Neural-network predictions for possibly hypothetical materials.

## KTl2F3 [Immm]
ML-r2SCAN meta-GGA results
m_h*: 1.09 m0

## Cs2Dy3TiIn3I15Br3 [I-4]
ML-r2SCAN+rVV10 results
m_h*: 2.18 m0

## NiTe2O5 [C2/c]
ML-r2SCAN+U+rVV10 results
m_h*: 3.01 m0

## Y2SrPtO6 [R3]
ML-r2SCAN meta-GGA results
m_h*: 4.2 m0